formula & symmetry & functional & max. thickness-mode k² [%] \\
\hline
BeZnSn$_2$As$_4$ & I$\bar{4}$ & ML-r2SCAN meta-GGA & 0.0 \\